ML-r2SCAN gives a solid solution of selenium in copper at a temperature of 500 K a free energy change per solute atom on segregation from the bulk to grain boundaries of -0.83 eV.
ML-r2SCAN gives the Be impurity in HCP Co at T = 600 K a free energy change per solute atom on segregation from the bulk to grain boundaries of -0.28 eV.
ML-r2SCAN predicts that the In impurity in HCP Co at T = 900 K has a free energy change per solute atom on segregation from the bulk to grain boundaries of -0.58 eV.
ML-r2SCAN predicts that a solid solution of oxygen in copper at a temperature of 700 K has a free energy change per solute atom on segregation from the bulk to grain boundaries of -0.82 eV.
ML-r2SCAN predicts that O in Ag at 800 K has a free energy change per solute atom on segregation from the bulk to grain boundaries of -0.33 eV.
ML-r2SCAN predicts that a solid solution of hydrogen in tantalum at a temperature of 650 K has a free energy change per solute atom on segregation from the bulk to grain boundaries of -0.61 eV.
ML-r2SCAN gives a solid solution of magnesium in titanium at a temperature of 550 K a free energy change per solute atom on segregation from the bulk to grain boundaries of -0.17 eV.
ML-r2SCAN gives a solid solution of nitrogen in platinum at a temperature of 900 K a free energy change per solute atom on segregation from the bulk to grain boundaries of -0.31 eV.
ML-r2SCAN predicts that a solid solution of gold in titanium at a temperature of 800 K has a free energy change per solute atom on segregation from the bulk to grain boundaries of -0.33 eV.
ML-r2SCAN gives a solid solution of arsenic in aluminum at a temperature of 650 K a free energy change per solute atom on segregation from the bulk to grain boundaries of -0.48 eV.
ML-r2SCAN gives Fe in Co at 850 K a free energy change per solute atom on segregation from the bulk to grain boundaries of -0.15 eV.
ML-r2SCAN predicts that Nb in Pd at 600 K has a free energy change per solute atom on segregation from the bulk to grain boundaries of -0.09 eV.